Learned estimates of DFT results (not first-principles results).

[ML-r²SCAN with HSE06's shift] amorphous arsenic-selenium-sulfur (46 at.% As, 36 at.% Se and 18 at.% S) (remark: a learned potential made the glass; this method failed a lab check): predicted optical band gap (Tauc) = 1.60 eV
[ML-r²SCAN with HSE06's shift] amorphous antimony-tellurium-selenium (24 at.% Sb, 32 at.% Te and 44 at.% Se) (remark: a learned potential made the glass; this method failed a lab check): predicted optical band gap (Tauc) = 0.80 eV